ML estimates for materials that may not exist.

ML-r2SCAN with spin–orbit coupling run on RaSrCa2V4O14 [P-1] finished: E_g (r2SCAN+SOC) = 3.76 eV
ML-r2SCAN with spin–orbit coupling run on TaRe5Te8 [P1] finished: E_g (r2SCAN+SOC) = 0.39 eV
ML-r2SCAN with spin–orbit coupling run on Sc2S3 [P6122] finished: E_g (r2SCAN+SOC) = 1.57 eV
ML-r2SCAN with spin–orbit coupling run on Ag6SeSF2 [P1] finished: E_g (r2SCAN+SOC) = 0.69 eV
ML-r2SCAN with spin–orbit coupling run on Ag2ZnSeI2 [Cmc2_1] finished: E_g (r2SCAN+SOC) = 1.68 eV
ML-r2SCAN with spin–orbit coupling run on Li3Tl2Ag2IBr7Cl [Cm] finished: E_g (r2SCAN+SOC) = 1.26 eV
ML-r2SCAN with spin–orbit coupling run on AgAcTe2 [R-3m] finished: E_g (r2SCAN+SOC) = 1.37 eV
ML-r2SCAN with spin–orbit coupling run on K6TaNbTe4S4 [Cmcm] finished: E_g (r2SCAN+SOC) = 1.44 eV